Estimates from a network trained on simulations for real and hypothetical materials

ML-r²SCAN run on Ba3Au3Ga (space group C2/m), (010) surface finished: adsorption energy of H by r2SCAN = -0.39 eV
ML-RPBE run on Ca4YSe5 (space group I4/mmm, tetragonal), (001) surface plane finished: adsorption energy of H by RPBE = 0.36 eV
an ML model of the study of adsorption in HSE06+D4 (starting from r²SCAN's structures) run on KNi2 (space group Fd-3m, cubic), (100) surface plane finished: adsorption energy of CO by HSE06+D4 = -2.50 eV
an ML model of the study of adsorption in HSE06+D4 (starting from r²SCAN's structures) run on La2O2(SO4) (space group I-42m, tetragonal), (001) surface plane finished: adsorption energy of H by HSE06+D4 = 1.09 eV
ML-r²SCAN run on Zn6OsO8 (space group Fm-3m), (100) surface finished: adsorption energy of H by r2SCAN = -0.68 eV
an ML model of the study of adsorption in HSE06 (starting from r²SCAN's structures) run on CoPd2Sn3 (space group P21/c, monoclinic), (100) surface plane finished: adsorption energy of CO by HSE06 = -1.07 eV
an ML model of the study of adsorption in HSE06 (starting from r²SCAN's structures) run on MnAg2Au (space group I4/mmm, tetragonal), (112) surface plane finished: adsorption energy of O by HSE06 = 0.89 eV
ML-r²SCAN run on NiPtGe2 (space group Pmc21, orthorhombic), (120) surface plane finished: adsorption energy of H by r2SCAN = -0.32 eV